1. Ca4MnN4 (space group Pnma): ML-r2SCAN shifted to the HSE06 gap refractive index at long wavelengths 2.42
2. BaGaScS3 (space group No. 63): ML-r2SCAN shifted to the HSE06 gap refractive index at long wavelengths 2.64
3. K2AlReAg7F18 (space group No. 2): ML-r2SCAN shifted to the HSE06 gap refractive index at long wavelengths 1.81
4. Er7PtI12 (space group P-31m): ML-r2SCAN+rVV10 shifted to the HSE06 gap refractive index at long wavelengths 2.87